Compound; Space group; Case; Theory; Remark; Result
Si0.83Ca0.17O1.354N0.318 glass; -; -; ML-r2SCAN+rVV10; a learned potential made the glass; Young's modulus E 89 GPa
Cd2PbO4; Imma; -; ML-hybrid DFT (HSE06); -; predicted E_gap 1.10 eV
P63/mmc Sm(0001) on I4/mmm CaO2(001); -; -; ML-r2SCAN+rVV10; this method failed a lab check; ideal work of separation (W_sep) 6.96 J/m²
Ca5Ag2; Ibam; neutral V_Ca, Ca-rich conditions; ML-DFT (r2SCAN); -; formation energy E_f 1.07 eV
Mg0.63Si0.3Ti0.07O0.963N0.272 glass; -; -; ML-hybrid DFT (HSE06); a learned potential made the glass; predicted Eg (with band tails) 3.87 eV
La2Pd3AlGe4; P-4m2; -; ML-DFT (PBEsol); -; compression modulus 112 GPa
Pt (001)/TiO2 (110) (brookite structure) interface; -; -; ML-r2SCAN+rVV10 with HSE06 band edges; -; n-type Schottky barrier 0.80 eV
Ta2PtS6 (2L); -; -; ML-r2SCAN+rVV10; this method failed a lab check; work of adhesion (Wad) 0.342 J/m²